# Surrogate-model predictions for real and hypothetical materials (not simulated directly)

With ML-r²SCAN, we obtain for SmMoO4·F2O (No. 2) (remark: without LO-TO splitting) a highest-frequency Γ mode without LO–TO splitting of 1142 cm⁻¹. Calculations on AuZn2GaSe4 (I-42m) with ML-r²SCAN+rVV10 (remark: without LO-TO splitting) yield a highest-frequency Γ mode without LO–TO splitting of 243 cm⁻¹.